Machine-learning estimates, not calculations

According to estimated r²SCAN+rVV10, a ZrSiS (001) (P4/nmm)/LaMg (100) (Pm-3m) junction has a work of separation W_sep of 1.7 J/m2.
At the estimated r²SCAN+rVV10 level, a K (100) (Im-3m)/Au (110) (Fm-3m) junction shows a work of separation W_sep of 1.5 J/m2.
According to estimated r²SCAN+rVV10, Fm-3m Cu(111) on P-3m1 HfTe2(0001) has a work of separation W_sep of 1 J/m2.
At the estimated r²SCAN+rVV10 level, a TiTc (111) (Pm-3m)/HfB2 (10-11) (P6/mmm) junction shows a work of separation W_sep of 4.6 J/m2.
At the estimated r²SCAN+rVV10 level, Fm-3m VN(100) on P-3m1 Nd2O2S(0001) (remark: this method failed a lab check: work of separation) shows a work of separation W_sep of 1 J/m2.
According to estimated r²SCAN+rVV10, Cu (001) in contact with orthorhombic perovskite-type CaTiO3 (001) (remark: this method failed a lab check: a work of adhesion's change between two substrates) has a work of separation W_sep of 1 J/m2.
At the estimated r²SCAN+rVV10 level, a W2C (101) (Pbcn)/Ba2ZnN2 (101) (I4/mmm) junction (remark: this method failed a lab check: work of separation) shows a work of separation W_sep of 2.5 J/m2.
According to estimated r²SCAN+rVV10, a PbTiO3 (100) (Pm-3m)/Ca3Ti2O7 (100) (Cmc2_1) junction has a work of separation W_sep of 2.8 J/m2.
According to estimated r²SCAN+rVV10, a V8N (100) (P4_2/mnm)/HfN (100) (Fm-3m) junction has a work of separation W_sep of 3.7 J/m2.
At the estimated r²SCAN+rVV10 level, a Ca (100) (Fm-3m)/CsPbCl3 (100) (Pm-3m) junction (remark: this method failed a lab check: work of separation) shows a work of separation W_sep of 0.9 J/m2.
According to estimated r²SCAN+rVV10, an InBi (001) (P4/nmm)/Rb2SnCl6 (100) (Fm-3m) junction (remark: this method failed a lab check: work of separation) has a work of separation W_sep of 0.2 J/m2.
At the estimated r²SCAN+rVV10 level, a Ti3AlC2 (0001) (P6_3/mmc)/Re (0001) (P6_3/mmc) junction shows a work of separation W_sep of 5.2 J/m2.